Surrogate-model predictions for possibly hypothetical materials.

ML-r2SCAN+rVV10 run on SrHfO3(010) (Pnma) covered by AlPO4(0001) (P3121) (remark: this method failed a lab check) finished: work of separation (WoS) = 2.22 J m⁻²
ML-r2SCAN+rVV10 run on Ag3AsS4(010) (Pmn21) covered by LiBr(100) (Fm-3m) (remark: this method failed a lab check) finished: work of separation (WoS) = 0.29 J m⁻²
ML-r2SCAN+rVV10 run on P42/mnm MoO2(001) on Pnma CaZrO3(001) (remark: this method failed a lab check) finished: work of separation (WoS) = 2.09 J m⁻²
ML-r2SCAN+rVV10 run on GeS(100) (Pnma) covered by Ni3Ge(110) (Pm-3m) (remark: this method failed a lab check) finished: work of separation (WoS) = 2.56 J m⁻²
ML-r2SCAN+rVV10 run on P2/c InTaO4(110) on Pm-3m BaZrO3(100), fit 2 (remark: this method failed a lab check) finished: work of separation (WoS) = 1.69 J m⁻²
ML-r2SCAN+rVV10 run on Pnma BaCO3(001) on P-3m1 Ba5Ta4O15(0001) (remark: this method failed a lab check) finished: work of separation (WoS) = 0.97 J m⁻²
ML-r2SCAN+rVV10 run on Na2O(110) (Fm-3m) covered by InSb(110) (F-43m) (remark: this method failed a lab check) finished: work of separation (WoS) = 0.81 J m⁻²
ML-r2SCAN+rVV10 run on Si2N2O(010) (Cmc21) covered by ZnO(10-10) (P63mc) (remark: this method failed a lab check) finished: work of separation (WoS) = 2.45 J m⁻²
ML-r2SCAN+rVV10 run on Ag2BaSnSe4(010) (I222) covered by YScO3(110) (Pnma) (remark: this method failed a lab check) finished: work of separation (WoS) = 0.83 J m⁻²
ML-r2SCAN+rVV10 run on Fd-3m MgCu2(110) on I-42d AgAlS2(101) (remark: this method failed a lab check) finished: work of separation (WoS) = 1.63 J m⁻²
ML-r2SCAN+rVV10 run on HfSi2(010) (Cmcm) covered by SrF2(110) (Fm-3m) (remark: this method failed a lab check) finished: work of separation (WoS) = 1.13 J m⁻²
ML-r2SCAN+rVV10 run on SrTiO3(100) (Pm-3m) covered by AcOCl(001) (P4/nmm) (remark: this method failed a lab check) finished: work of separation (WoS) = 0.61 J m⁻²
ML-r2SCAN+rVV10 run on CdP2(100) (Pna21) covered by CoSn(0001) (P6/mmm) (remark: this method failed a lab check) finished: work of separation (WoS) = 1.88 J m⁻²
ML-r2SCAN+rVV10 run on Ti5Si4(100) (P41212) covered by Al(110) (Fm-3m), lattice match 3 (remark: this method failed a lab check) finished: work of separation (WoS) = 2.89 J m⁻²
ML-r2SCAN+rVV10 run on Hf(10-11) (P63/mmc) covered by BaTiO3(110) (P4mm) (remark: this method failed a lab check) finished: work of separation (WoS) = 2.74 J m⁻²
ML-r2SCAN+rVV10 run on Pnma CaTiO3(001) on F-43m VFeSb(110) (remark: this method failed a lab check) finished: work of separation (WoS) = 1.96 J m⁻²
ML-r2SCAN+rVV10 run on CrB4(100) (Pnnm) covered by LaPd3(111) (Pm-3m) (remark: this method failed a lab check) finished: work of separation (WoS) = 3.47 J m⁻²
ML-r2SCAN+rVV10 run on RbLuO2(10-14) (R-3m) covered by CoSi2(111) (Fm-3m) (remark: this method failed a lab check) finished: work of separation (WoS) = 1.08 J m⁻²
ML-r2SCAN+rVV10 run on GeTe(111) (Fm-3m) covered by Ru(0001) (P63/mmc) (remark: this method failed a lab check) finished: work of separation (WoS) = 2.35 J m⁻²
ML-r2SCAN+rVV10 run on R-3m LiCoO2(0001) on Fd-3m La2Sn2O7(100) (remark: this method failed a lab check) finished: work of separation (WoS) = 2.04 J m⁻²
ML-r2SCAN+rVV10 run on P21/m MoTe2(001) on Pnma GeS(100) (remark: this method failed a lab check) finished: work of separation (WoS) = 0.36 J m⁻²
ML-r2SCAN+rVV10 run on Cmcm VB(111) on F-43m BAs(110) (remark: this method failed a lab check) finished: work of separation (WoS) = 2.71 J m⁻²
ML-r2SCAN+rVV10 run on BaBr2(100) (Pnma) covered by ZrCoBi(110) (F-43m) (remark: this method failed a lab check) finished: work of separation (WoS) = 0.72 J m⁻²
ML-r2SCAN+rVV10 run on CuAlO2(01-12) (R-3m) covered by MgAl2Se4(0001) (R-3m) (remark: this method failed a lab check) finished: work of separation (WoS) = 0.35 J m⁻²
ML-r2SCAN+rVV10 run on MoSe2(0001) (P63/mmc) covered by Rb2PtC2(10-10) (P-3m1) (remark: this method failed a lab check) finished: work of separation (WoS) = 0.33 J m⁻²
ML-r2SCAN+rVV10 run on Sn(101) (I41/amd) covered by SrMg(111) (Pm-3m), lattice match 4 (remark: this method failed a lab check) finished: work of separation (WoS) = 1.71 J m⁻²
ML-r2SCAN+rVV10 run on BaAg2(011) (Imma) covered by HfO2(110) (Pca21) (remark: this method failed a lab check) finished: work of separation (WoS) = 1.39 J m⁻²
ML-r2SCAN+rVV10 run on CsICl2(01-12) (R-3m) covered by YbIn(111) (Pm-3m), lattice match 2 (remark: this method failed a lab check) finished: work of separation (WoS) = 1.86 J m⁻²
ML-r2SCAN+rVV10 run on CaF2(111) (Fm-3m) covered by YN(100) (Fm-3m) (remark: this method failed a lab check) finished: work of separation (WoS) = 0.66 J m⁻²
ML-r2SCAN+rVV10 run on BaO(100) (Fm-3m) covered by MoN(10-10) (P63mc), lattice match 2 (remark: this method failed a lab check) finished: work of separation (WoS) = 1.25 J m⁻²
ML-r2SCAN+rVV10 run on Cu2O(110) (Pn-3m) covered by NaCl(110) (Fm-3m) (remark: this method failed a lab check) finished: work of separation (WoS) = 0.91 J m⁻²
ML-r2SCAN+rVV10 run on Hf2N2S(0001) (P-3m1) covered by Nb2Se(001) (C2/m) (remark: this method failed a lab check) finished: work of separation (WoS) = 0.99 J m⁻²